Ca2PdSnO6 [P21/c] by ML-DFT (r2SCAN) => average electron effective mass 1.4 mₑ
MgIrO4 [P2/c] by ML-DFT (r2SCAN) => average electron effective mass 2.2 mₑ
Ga2As2Se5 [P212121] by ML-r2SCAN+rVV10 => average electron effective mass 0.7 mₑ
Mg2HgTe3 [Pcca] by ML-DFT (r2SCAN) => average electron effective mass 0.22 mₑ
RaMgH4 [Cmc21] by ML-DFT (r2SCAN) => average electron effective mass 0.6 mₑ
NaInP2 [P-421m] by ML-r2SCAN+rVV10 => average electron effective mass 0.4 mₑ
MgCdAsF [Cm] by ML-DFT (r2SCAN) => average electron effective mass 0.18 mₑ
ZnIn3Ni2I3O18 [Aea2] by ML-DFT (r2SCAN) => average electron effective mass 0.4 mₑ
NaGaI3 [P21/m] by ML-r2SCAN+rVV10 => average electron effective mass 1.1 mₑ
KAgCl2O2 [P2/m] by ML-DFT (r2SCAN) => average electron effective mass 1.5 mₑ
K4MgW3O12 [P-1] by ML-DFT (r2SCAN) => average electron effective mass 6 mₑ
C14H16CdN2O6 [P21/c] by ML-r2SCAN+rVV10 => average electron effective mass 8 mₑ
C5H5BF3NO [P-1] by ML-r2SCAN+rVV10 => average electron effective mass 5 mₑ
ordered Mg0.5Cd0.5Te [Fmm2] by ML-r2SCAN+rVV10 => average electron effective mass 0.17 mₑ
ordered Al0.5Ga0.5Sb [P42/mmc] by ML-r2SCAN+rVV10 => average electron effective mass 0.16 mₑ
Na3Sr5Y5Ag2Cl30 [P-31c] by ML-r2SCAN+rVV10 => average electron effective mass 3 mₑ
monocalcium aluminate [P6322] by ML-r2SCAN+rVV10 => average electron effective mass 0.5 mₑ
C10H12N2O5Ni [P21] by ML-r2SCAN+rVV10 => average electron effective mass 9 mₑ
Bi7RuI12 [R-3] by ML-r2SCAN+rVV10 => average electron effective mass 2.1 mₑ
Te16H15FN2Pd [P-1] by ML-r2SCAN+rVV10 => average electron effective mass 0.6 mₑ
Ag2HgSiTe2S2 [C2] by ML-r2SCAN+rVV10 => average electron effective mass 0.16 mₑ
Rb4Al3CoO8 [R-3m] by ML-DFT (r2SCAN) => average electron effective mass 3 mₑ
C8H16Cl2N4Ge2 [P21] by ML-r2SCAN+rVV10 => average electron effective mass 4 mₑ
Na2LiAlH6 [Fm-3m] by ML-DFT (r2SCAN) => average electron effective mass 0.4 mₑ